Output of a DFT surrogate (not calculations).

Calculations on In6CoCu6Pd10 (P2/m) with ML-r²SCAN yield an ε″ (interband, 3 eV) of 9.
Calculations on Ba3Si4Al2 (C2/m) with ML-r²SCAN yield an ε″ (interband, 3 eV) of 15.
Calculations on Hf2FeCu8 (P4/mmm) with ML-r²SCAN yield an ε″ (interband, 3 eV) of 14.
Calculations on SrLa3Au (Pmmm) with ML-r²SCAN yield an ε″ (interband, 3 eV) of 6.0.
Calculations on Ta2TcPdRuPtRh2 (Pna21) with ML-r²SCAN yield an ε″ (interband, 3 eV) of 30.
Calculations on Cu3Li3Sb2As (I4/mmm) with ML-r²SCAN yield an ε″ (interband, 3 eV) of 11.
With ML-r²SCAN, we obtain for TiNiAs2 (P4/nmm) an ε″ (interband, 3 eV) of 16.
With ML-r²SCAN, we obtain for CaNi2Zn2 (I4/mmm) an ε″ (interband, 3 eV) of 9.
Calculations on Zr4IrPd3 (Pm) with ML-r²SCAN yield an ε″ (interband, 3 eV) of 15.
With ML-r²SCAN+rVV10, we obtain for Hf2Np2Se9 (Pmma) an ε″ (interband, 3 eV) of 6.8.
With ML-r²SCAN, we obtain for Mg30Zn3As5Pt2 (I4/m) an ε″ (interband, 3 eV) of 12.
With ML-r²SCAN, we obtain for Co3Ni (Pmmn) an ε″ (interband, 3 eV) of 16.
Calculations on AsTe2 (P4_2/mnm) with ML-r²SCAN yield an ε″ (interband, 3 eV) of 7.0.
Calculations on IrMgCuCo2 (I-4m2) with ML-r²SCAN yield an ε″ (interband, 3 eV) of 14.
Calculations on SrTaS3 (Pm-3m) with ML-r²SCAN yield an ε″ (interband, 3 eV) of 5.1.
Calculations on TaPdBa (Cmcm) with ML-r²SCAN yield an ε″ (interband, 3 eV) of 10.
Calculations on TiTaMoIr (F-43m) with ML-r²SCAN yield an ε″ (interband, 3 eV) of 27.
With ML-r²SCAN, we obtain for OAg8In2 (C2/m) an ε″ (interband, 3 eV) of 7.2.
Calculations on Ag4Au5Fe (P4/mmm) with ML-r²SCAN yield an ε″ (interband, 3 eV) of 6.0.
Calculations on Ca6V4Si9Ru9Pt18 (P-4m2) with ML-r²SCAN yield an ε″ (interband, 3 eV) of 16.
Calculations on CaCuPdSi2 (I-4m2) with ML-r²SCAN yield an ε″ (interband, 3 eV) of 8.
With ML-r²SCAN, we obtain for YCu2Ca (P4/m) an ε″ (interband, 3 eV) of 6.9.
Calculations on SrZrNiGe (R3m) with ML-r²SCAN yield an ε″ (interband, 3 eV) of 11.
Calculations on MnPt5Sn (P4/mmm) with ML-r²SCAN yield an ε″ (interband, 3 eV) of 14.
Calculations on PdNi2Au (P4/mmm) with ML-r²SCAN yield an ε″ (interband, 3 eV) of 10.
Calculations on SrAgIn2 (Cmcm) with ML-r²SCAN yield an ε″ (interband, 3 eV) of 12.
With ML-r²SCAN, we obtain for LaAg3 (C2/m) an ε″ (interband, 3 eV) of 7.4.
Calculations on MnNb4MoC2 (Pmma) with ML-r²SCAN yield an ε″ (interband, 3 eV) of 19.
Calculations on Ba2PdSn2 (C2/m) with ML-r²SCAN yield an ε″ (interband, 3 eV) of 9.
Calculations on ZnMnCo (Imma) with ML-r²SCAN yield an ε″ (interband, 3 eV) of 15.
With ML-r²SCAN, we obtain for PdAu2Al3 (Pmc2_1) an ε″ (interband, 3 eV) of 16.
With ML-r²SCAN, we obtain for Ni5Sn7 (I4mm) an ε″ (interband, 3 eV) of 17.